Machine-learning estimates, not calculations

yttrium(III) fluoride in Pnma, No. 62, tantalum diffusing interstitially, orthorhombic, neutral charge state | ML-estimated r2SCAN meta-GGA | migration barrier 1.1 eV
zirconium(IV) oxide in P4$_{2}$/nmc, No. 137, beryllium diffusing interstitially, tetragonal, 2+ charge state | surrogate HSE06 hybrid DFT | migration barrier 1.17 eV
indium monophosphide, silver diffusing interstitially, 2+ charge state | surrogate r2SCAN meta-GGA | migration barrier 0.59 eV
carborundum in P6$_{3}$mc, No. 186, manganese diffusing interstitially, 4H, 2+ charge state | surrogate r2SCAN meta-GGA | migration barrier 2.91 eV
titanium(III) nitride, vacancy-mediated manganese diffusion on the nitrogen sublattice | estimated r2SCAN meta-GGA | migration barrier 3.73 eV
GeO2 in P42/mnm, Nb migration by the interstitial mechanism, rutile, charge +5 | ML-estimated r2SCAN meta-GGA | migration barrier 1.47 eV
zinc telluride, vacancy-mediated fluorine diffusion on the tellurium sublattice, 3+ charge state | surrogate HSE06 hybrid DFT | migration barrier 1.41 eV
aluminum(III) oxide in C2/m, No. 12, vacancy-mediated potassium diffusion on the aluminum sublattice, θ-phase, 5- charge state | ML-HSE06 hybrid DFT | migration barrier 2.68 eV